{"compound": "a-Si–Al–Sc–O–N (16.1 at.% Si, 12.2 at.% Al, 11 at.% Sc, 47.9 at.% O and 12.7 at.% N)", "method": "ML-r2SCAN", "remark": "a learned potential made the glass", "estimated band gap (tail states included) [eV]": 3.32}
{"compound": "a-Sc–Si–La–O (22.9 at.% Sc, 8.8 at.% Si, 6.5 at.% La and 61.8 at.% O)", "method": "ML-r2SCAN", "remark": "a learned potential made the glass", "estimated band gap (tail states included) [eV]": 4.23}